{"compound": "BaHfF6", "space_group": "Cmme", "method": "ML-r²SCAN", "electronic contribution to the dielectric constant from r2SCAN": 2.41}
{"compound": "NaNb3O8", "space_group": "Ibam", "method": "ML-r²SCAN", "optical dielectric constant": 5.71}
{"compound": "Zn2V2O7", "space_group": "Pa-3", "method": "ML-r²SCAN", "optical dielectric constant": 4.36}
{"compound": "K3Ta2Ti2NbO13", "space_group": "P2_1", "method": "ML-HSE", "optical dielectric constant": 4.33}
{"compound": "CuAsTe2", "space_group": "Cc", "method": "ML-r2SCAN and r2SCAN+rVV10", "optical dielectric constant": 23.7}
{"compound": "Sc2RhF8", "space_group": "C2/m", "method": "ML-PBEsol+U", "optical dielectric constant": 3.10}
{"compound": "NbSbO5", "space_group": "Cc", "method": "ML-r²SCAN", "electronic contribution to the dielectric constant from r2SCAN": 4.58}
{"compound": "CsTlSeO3", "space_group": "P-3m1", "method": "ML-r2SCAN and HSE06", "optical dielectric constant": 3.33}
{"compound": "Na2MnAlAsS4", "space_group": "P1", "method": "ML-HSE", "optical dielectric constant": 4.64}
{"compound": "Ra(NH3)2(BH4)2", "space_group": "Pnc2", "method": "ML-r2SCAN and r2SCAN+rVV10", "optical dielectric constant": 2.48}
{"compound": "RbNaCdSiTe4", "space_group": "Pc", "method": "ML-r²SCAN", "electronic contribution to the dielectric constant from r2SCAN": 5.58}
{"compound": "Ca2MgH6", "space_group": "I-42d", "method": "ML-r²SCAN", "electronic contribution to the dielectric constant from r2SCAN": 4.09}
{"compound": "Ti3PbO8", "space_group": "Pbcn", "method": "ML-HSE", "optical dielectric constant": 5.86}
{"compound": "Sr2LaSbO6", "space_group": "R-3", "method": "ML-HSE", "optical dielectric constant": 3.59}
{"compound": "CaMnVO4", "space_group": "C2/m", "method": "ML-HSE", "optical dielectric constant": 4.14}
{"compound": "Tb5O4(SO3)2Cl3", "space_group": "C2/m", "method": "ML-r²SCAN", "optical dielectric constant": 3.56}
{"compound": "Ba2CaTi3O9", "space_group": "I4/m", "method": "ML-r²SCAN", "electronic contribution to the dielectric constant from r2SCAN": 5.42}
{"compound": "ZnPdScF7", "space_group": "P2_12_12", "method": "ML-HSE", "optical dielectric constant": 2.50}
{"compound": "Mn(H2PO4)2·2H2O", "space_group": "P21/c", "method": "ML-r2SCAN+U+rVV10 and HSE06", "optical dielectric constant": 2.38}
{"compound": "Li(NH3)I", "space_group": "Cmc2_1", "method": "ML-r2SCAN and r2SCAN+rVV10", "optical dielectric constant": 2.84}
{"compound": "Au3O4", "space_group": "P4_2/mbc", "method": "ML-r2SCANh", "optical dielectric constant": 7.22}
{"compound": "Cu2FeIrO4", "space_group": "P-1", "method": "ML-HSE06, on the structure from r2SCAN+U", "optical dielectric constant": 7.01}
{"compound": "LiNbO3-type MgSnO3", "method": "ML-r²SCAN", "electronic contribution to the dielectric constant from r2SCAN": 3.75}
{"compound": "Rb2SiTe5", "space_group": "I4/mcm", "method": "ML-r²SCAN", "electronic contribution to the dielectric constant from r2SCAN": 8.6}
{"compound": "Nd2Ti3O9", "space_group": "P-3c1", "method": "ML-r²SCAN", "optical dielectric constant": 6.13}
{"compound": "Sc2Mo3N4O4", "space_group": "P-6m2", "method": "ML-r²SCAN", "optical dielectric constant": 10.9}
{"compound": "CuMgP2O7", "space_group": "C2", "method": "ML-r2SCAN+U and HSE06", "optical dielectric constant": 2.90}
{"compound": "Ca3Cd2O5", "space_group": "Immm", "method": "ML-r2SCANh", "optical dielectric constant": 3.95}
{"compound": "RuPS", "space_group": "P2_1/c", "method": "ML-HSE", "optical dielectric constant": 14.8}
{"compound": "KNa3Ga2Cu2Te5S", "space_group": "Pmmn", "method": "ML-r²SCAN", "electronic contribution to the dielectric constant from r2SCAN": 6.82}
{"compound": "Cs2SiF6", "space_group": "P4_122", "method": "ML-HSE", "optical dielectric constant": 2.02}
{"compound": "C12H15Cl3NO5P", "space_group": "P21", "method": "ML-r²SCAN", "electronic contribution to the dielectric constant from r2SCAN": 2.58}